the HfPd₃/Ga₂AsP(001) interface was studied in ML-r2SCAN with HSE06 band edges (remark: this method failed a lab check), where its electron barrier height equals 1.1 eV.

Within ML-HSE06 on a learned potential's paths, Agᵢ migration in AgBS₂ (I4̄2d, No. 122) (ion charge: 1, path: the easiest) is found to have a migration energy of 0.0 eV.

Within ML-r2SCAN+rVV10 on a learned potential's paths, V_In migration in In₃Se₄ (C2/m, No. 12) (ion charge: 2, path: the easiest) is found to have a migration energy of 0.8 eV.

Sn_Ga in AgZn₃GaS₅ (P1, No. 1) was studied in an ML model of the study of a defect (r2SCAN, against HSE06's band edges) (remark: further charges may be stable), where its formation energy of the defect with the Fermi level at mid-gap, under growth conditions that favour it equals 0.6 eV.

Within ML-r2SCAN with HSE06 band edges, Os on SiGe(110) (remark: this method failed a lab check) is found to have an electron barrier height of 0.6 eV.

Within ML-r2SCAN+rVV10, amorphous 62.5ZnO-25Al₂O₃-12.5SiO₂ (mol%) (remark: a learned potential made the glass) is found to have a density (d) of 4.1 g/cm3.

Within ML-r2SCAN, Ni2Co2Mg3 (Cmmm) is found to have a predicted band gap of 0.0 eV.

Within ML-r2SCAN+U, CuFe2O2F4 (P42/mnm) is found to have an electron band mass of 10 m_0.

P6₃/mmc Cd(0001)/P6₃mc CdS(101̄0) was studied in ML-r2SCAN+rVV10 with HSE06 band edges (remark: this method failed a lab check), where its electron barrier height equals 0.4 eV.

Within ML-HSE06+SOC, the junction between In₀.₈₁₂₅Al₀.₁₈₇₅As₀.₆₂₅Sb₀.₃₇₅ and In₀.₆₂₅Ga₀.₃₇₅As, (001) orientation, at the in-plane lattice constant of AlSb (remark: this method failed a lab check) is found to have a valence band lineup (In₀.₈₁₂₅Al₀.₁₈₇₅As₀.₆₂₅Sb₀.₃₇₅ measured from In₀.₆₂₅Ga₀.₃₇₅As) of 0.1 eV.

Within ML-r2SCAN+rVV10 with HSE06 band edges, P4₂/mnm RuO₂(110)/P3̄m1 HfSe₂(0001) (remark: this method failed a lab check) is found to have an electron barrier height of 0.7 eV.

La_Ca in Ba₂CaAl₂P₄ (C2/m, No. 12) was studied in ML-HSE06 (remark: further charges may be stable), where its (+1/0) charge transition level above the VBM equals 1.0 eV.

Within ML-r2SCAN, MgGaF6 (Pmmm) is found to have a bulk resistivity at room temperature of 54 μΩ-cm.

Cd0.375Mg0.625S0.0625Te0.9375/CdS0.1875Se0.3125Te0.5 on CdTe(110) was studied in ML-HSE06+SOC (remark: this method failed a lab check), where its conduction band lineup (CdS₀.₁₈₇₅Se₀.₃₁₂₅Te₀.₅ measured from Cd₀.₃₇₅Mg₀.₆₂₅S₀.₀₆₂₅Te₀.₉₃₇₅) equals -1.0 eV.

Within ML-r2SCAN, MgTi(BO₃)₂ (R3̄, No. 148) is found to have an isotropic average of the lattice thermal conductivity tensor at 300 K without isotopic disorder (phonon Boltzmann equation, r2SCAN meta-GGA) of 14 W/m·K.

Within ML-r2SCAN+U, Ni₂PtNpO₈ (Cmmm, No. 65) is found to have a bulk modulus K of 173 GPa.

Within ML-r2SCAN, Ga₆TcO₁₂ (123̄2) (R3̄, No. 148) is found to have a surface energy per unit area of 1.0 J/m².

Within ML-r2SCAN+rVV10 with HSE06 band edges, the Mo(110)/monolayer phosphorene contact (remark: this method failed a lab check) is found to have an electron barrier height of 0.6 eV.

TlICl6 (R-3m) was studied in ML-r2SCAN+rVV10, where its electron band mass equals 1.0 m_0.

Within ML-DD-RSH-CAM with spin-orbit coupling, Rb₃NbTeSe₃ (F4̄3m, No. 216) is found to have a predicted band gap of 3.3 eV.

Within ML-r2SCAN, a dilute solid solution of platinum in In (I4/mmm, No. 139) is found to have a solution energy relative to the elemental solute of -0.4 eV.

I4₁/amd Sn(100)/I4/mmm Sr₄P₂O(101) was studied in ML-r2SCAN+rVV10 (remark: this method failed a lab check), where its work of separation equals 1.0 J/m².

C₁₇H₁₄NOP (110) (P1̄, No. 2) was studied in ML-r2SCAN+rVV10, where its ionization energy equals 5.6 eV.

Within ML-r2SCAN, CaSr₃Rh₄O₁₂ (100) (Im3̄, No. 204) is found to have a surface energy per unit area of 1.3 J/m².